crystal, symmetry, case, theory, remark, result
amorphous SiO2/HfO2 interface modified by an oxide layer of 75 at.% Lu and 25 at.% In on a cation basis, -, -, ML-r2SCAN, a learned potential made the glass; this method failed a lab check; the HfO2 is largely crystalline, change in threshold voltage -0.193 V
Ba2GaNbO6, No. 225, "thorium-on-barium substitution, at the defect's most favorable μ limit", ML-r2SCAN with HSE06 band edges, further charges may be stable, formation energy with the Fermi level at midgap -0.88 eV
bilayer CoS, -, -, ML-r2SCAN+rVV10, this method failed a lab check, work of separation W_sep 0.412 J/m^2
Mg2RhAl7, No. 99, -, ML-r2SCAN, -, bulk elastic modulus 83 GPa
Rb2BaCl4, No. 62, -, ML-r2SCAN+rVV10, -, hole effective mass 5.0 m_0
Sr2Zn5Se, Cmcm, -, ML-r2SCAN, -, unscreened plasma frequency 3.07 eV
Os (0001)/VC (110) interface, -, -, ML-r2SCAN+rVV10, this method failed a lab check, W_sep 5.49 J/m^2
Pd2AlCl8, No. 2, -, ML-HSE06, -, predicted energy gap 1.11 eV
Bi7Cu16NbO32, No. 5, temperature: 300 K, ML-r2SCAN+U, -, lattice thermal conductivity κl in the absence of isotopic disorder 2.52 W/(m·K)
amorphous Ni39Ti27Al26P8, -, -, ML-r2SCAN, a learned potential made the glass, formation energy per atom -0.51 eV per atom
In3GaP4, No. 121, -, ML-r2SCAN, -, predicted energy gap 1.26 eV
DyAlCu4, No. 65, -, ML-PBEsol, -, electrical resistivity at 300 K 11.9 μΩ-cm
BeCdZn2S4, No. 121, -, an ML model of an optimally tuned hybrid with spin-orbit coupling, -, predicted energy gap 4.00 eV
amorphous Hf0.5Ho0.5O1.07N0.46 on GaN, -, -, ML-r2SCAN with hybrid band edges, a learned potential made the glass; this method failed a lab check; 4f levels left out, "conduction band offset (CBO, Hf0.5Ho0.5O1.07N0.46 relative to GaN) 1.16 eV"
Tb2Ni2Pb, No. 127, "neutral vacancy on the terbium sublattice, terbium-rich environment", ML-r2SCAN, -, E_form 3.20 eV
amorphous 47HfO2–46SiO2–7ZrO2 (mol%), -, -, ML-r2SCAN+rVV10, a learned potential made the glass, material density 5.66 g/cm3
Co (0001)/ReB2 (10−10) interface, -, -, ML-r2SCAN+rVV10, this method failed a lab check, W_sep 4.74 J/m^2
Si8W2Ru, C2/m, -, ML-r2SCAN, -, unscreened plasma frequency 1.97 eV
Be3Al8GeSi2B2As16, P-4, -, ML-r2SCAN, -, predicted energy gap 1.05 eV
CsEr2Ag3Te5, No. 63, -, ML-HSE06, 4f levels left out, predicted energy gap 1.63 eV
"InP/In0.1875Al0.8125As0.5625Sb0.4375 heterostructure, (001) orientation, at the in-plane lattice constant of InP", -, -, ML-HSE06 with spin–orbit coupling, this method failed a lab check, conduction band offset (In0.1875Al0.8125As0.5625Sb0.4375 relative to InP) 0.68 eV
amorphous La55Si42Ti3 oxide, -, -, ML-r2SCAN with HSE06's shift, a learned potential made the glass; this method failed a lab check, predicted band gap energy by the Tauc method 5.45 eV
Sc6Rh5In, No. 71, -, ML-r2SCAN, -, unscreened plasma frequency 3.65 eV
bilayer HgSnSe3, -, -, ML-r2SCAN+rVV10, this method failed a lab check, work of separation W_sep 0.297 J/m^2
SbLiGa2S4, I-4, at 300 K, ML-r2SCAN, -, lattice thermal conductivity κl in the absence of isotopic disorder 4.6 W/(m·K)
SrGe2P2, P42mc, "Sr vacancy, in the growth that favours it most", ML-r2SCAN with HSE06 band edges, further charges may be stable, formation energy with the Fermi level at midgap 0.59 eV
C12H25Cl3HgN4, No. 146, -, ML-r2SCAN+rVV10, -, electron band mass 1.82 m_0
amorphous Pt84Ca16 oxynitride with 32% N, -, -, ML-r2SCAN with HSE06's shift, a learned potential made the glass; this method failed a lab check, predicted band gap energy by the Tauc method 2.94 eV
"β-(Al0.75Ga0.25)2O3/β-(In0.25Ga0.75)2O3 heterostructure, (001) orientation, at the in-plane lattice constant of β-AlGaO3", -, -, an ML model of a dielectric-dependent hybrid with spin–orbit coupling, this method failed a lab check, valence band offset (β-Al1.5Ga0.5O3 relative to β-In0.5Ga1.5O3) -0.53 eV
Ba4BiNi3, No. 221, -, ML-r2SCAN+rVV10, -, unscreened plasma frequency 2.53 eV
Sc4Ti2SiTeP2Se2, No. 44, -, ML-HSE06, -, predicted energy gap 0.00 eV
LuY3(BO3)4, No. 2, -, ML-r2SCAN, -, ΔHf -3.37 eV per atom